orthorhombic Mg1 N2 Ti1 [Pnma, no. 62] by ML-DFT-r2SCAN -> sub-bandgap reflectance 0.226
monoclinic Ag3 Bi3 Ca2 Mg1 S9 [P2/m, no. 10] by ML-DFT-r2SCAN -> elastic modulus c<sub>12</sub> 43 GPa
1T-PdTe<sub>2</sub>(0001) deposited on monoclinic MnPS<sub>3</sub>(001) by ML-r²SCAN+rVV10 -> shortest film–substrate distance 3.64 angstrom
orthorhombic Rh1 Sr3 Zn1 [Pmmn, no. 59] by ML-DFT-r2SCAN -> Young's modulus (Y) 28.7 GPa
tetragonal Ca1 Ge1 Mg2 [P4/nmm, no. 129] by ML-DFT-r2SCAN -> imaginary part of the relative permittivity at 633 nm 24.1
Cs2Ba2SrO4 [R-3m] by ML-r²SCAN+rVV10 shifted to the HSE06 gap -> optical anisotropy Δn in the long-wavelength limit 0.027
junction between In<sub>0.375</sub>Al<sub>0.4375</sub>Ga<sub>0.1875</sub>N and In<sub>x</sub>Al<sub>1−x</sub>N (x = 0.375) (substrate: Al<sub>0.3125</sub>Ga<sub>0.6875</sub>N(0001)) by ML-HSE06 with spin–orbit coupling -> estimated energy gap of In<sub>0.375</sub>Al<sub>0.625</sub>N 2.63 eV
rhombohedral Al2 As1 Ca1 Sb3 Te2 [R-3m, no. 166] by ML-r²SCAN+rVV10 -> DOS-weighted average phonon frequency ω<sub>av</sub> 151 1/cm
tetragonal Mg1 Ru1 Zn4 [I4/mcm, no. 140] by ML-DFT-r2SCAN -> resistivity × MFP along the best axis 14.2 ×10⁻¹⁶ Ω m²
triclinic C<sub>8</sub>H<sub>16</sub>BaN<sub>4</sub>O<sub>9</sub>S<sub>2</sub> [P-1, no. 2] by ML-r²SCAN+rVV10 -> estimated change in the smallest direct energy gap per unit volumetric strain 0.83 eV
monoclinic Ba1 Pd1 Si2 Y1 [Pm, no. 6] by ML-DFT-r2SCAN -> optical absorption per unit volume of a small spherical particle in water between 700 and 1350 nm 6.33 μm²/μm³
cubic Ga1 Sn1 W6 [Pm-3, no. 200] by ML-DFT-r2SCAN -> lightness (L*) 79.5